Estimated by a model fitted to DFT

{"compound": "monoclinic hafnia", "system": "P–vacancy defect pair (P_O–v_O)", "method": "ML-estimated HSE06", "remark": "shallow levels aren't counted", "(1+/0) level's depth below the conduction band minimum [eV]": 1.35}
{"compound": "beta-Ga2O3", "space_group": "C2/m", "system": "vacancy of O next to interstitial Co", "method": "estimated HSE06", "remark": "shallow levels aren't counted", "(3+/2+) level relative to the valence band maximum [eV]": 2.09}
{"compound": "4H-silicon carbide", "space_group": "P6_3mc", "system": "Cl–Sc defect pair (Cl_C–Sc_Si)", "method": "ML-predicted HSE06", "E_bind for (Cl_C–Sc_Si)¹⁻ from Cl_C⁰ + Sc_Si¹⁻ (energy cost of separating the pair) [eV]": 1.08}
{"compound": "ZrO2", "space_group": "P42/nmc", "system": "Co migration by the interstitial mechanism, tetragonal, charge +2", "method": "ML-predicted r²SCAN", "migration barrier [eV]": 1.83}
{"compound": "diamond cubic Si", "space_group": "Fd-3m", "system": "Cd on Si's site next to interstitial Co", "method": "surrogate HSE06", "E_bind for neutral defects (energy cost of separating the pair) [eV]": 1.58}
{"compound": "theta-aluminum oxide", "space_group": "C2/m", "system": "C–N defect pair (C_O–N_O)", "method": "surrogate HSE06", "E_bind for (C_O–N_O)²⁺ from C_O²⁺ + N_O⁰ (energy cost of separating the pair) [eV]": 3.32}
{"compound": "TaC", "space_group": "Fm-3m", "system": "Mo migration by the vacancy mechanism, rock-salt, on C's site, paired with a vacancy of C", "method": "ML-r²SCAN", "migration barrier [eV]": 3.95}
{"compound": "tetragonal tin monoxide", "system": "Fe hopping between interstitial positions, q=+3", "method": "ML-predicted r²SCAN", "migration barrier [eV]": 0.74}